Compound  Space group  Method  Static relative permittivity
SrMgAs2O7  R3m  ML-r²SCAN  8.8
orthorhombic BiBSe2  Pna21, orthorhombic  ML-HSE06  19.2
tetragonal As2O5  P4/n, tetragonal  ML-r²SCAN  9.6
triclinic MgAuF5  P-1, triclinic  ML-r²SCAN and HSE06  4.46
Rb6Np2V2CoO15  I-4  ML-r²SCAN+U and HSE06  9.4
rhombohedral Li2MgSn2Se4  R-3m, rhombohedral  ML-r²SCAN+rVV10  69
tetragonal Ca2AlZn2AgS6  I-42d, tetragonal  ML-r²SCANh  10.2
Ba2Y2Ag2Te2SeS3  Pnma  ML-r²SCAN and r²SCAN+rVV10  15.2
W3MoS8  P-6m2  ML-r²SCAN and r²SCAN+rVV10  10.7
monoclinic Ca3NiFe2(CO3)6  P21, monoclinic  ML-r²SCAN+U and HSE06  8.1
triclinic TiZn9Cd7Te4Se14  P-1, triclinic  ML-r²SCAN and r²SCAN+rVV10  10.4
triclinic TlPbCuGeO4  P1, triclinic  ML-r²SCAN+U and HSE06  16.1
cubic K2Ba2S3  I213, cubic  ML-r²SCAN  10.4
monoclinic K3Sb2(NO3)2F7  C2/m, monoclinic  ML-r²SCAN and HSE06  8.2
rhombohedral Dy2Te2Pb2S3  R-3m, rhombohedral  ML-r²SCAN  38.5
Nd8MnNb2Se3O13  P1  ML-r²SCAN+U  20.3